# ML estimates for materials that may not exist

crystal	space group	method	remark	result
amorphous Ta85N15	-	ML-DFT (r2SCAN)	a learned potential made the glass	formation energy -0.2 eV per atom
a-SiO2/VO_x/a-HfO2 (3.6×10¹⁴ V atoms/cm² in the interlayer)	-	ML-DFT (r2SCAN)	a learned potential made the glass; this method failed a lab check; the HfO2 is largely crystalline	Vth change -0.23 V
Rb3Na(SeO3)2	P-3m1	ML-hybrid DFT (HSE06)	-	predicted electronic band gap 5.6 eV
glassy Nb–Na–Zr (75 at.% Nb, 13 at.% Na and 12 at.% Zr)	-	ML-DFT (r2SCAN)	a learned potential made the glass	density 6.9 g cm⁻³